Estimates for ideal, clean interfaces

According to ML-predicted r²SCAN+rVV10, Fd-3m ZrW2(111) on I41/amd YSi2(001) has a work of separation of 4.29 J m⁻².